Estimates for ideal, clean interfaces

| compound | method | separation work [J m-2] |
|---|---|---|
| hexagonal TaGe2(10-11) with a tetragonal WSi2(101) overlayer | ML-r2SCAN+rVV10 | 2.72 |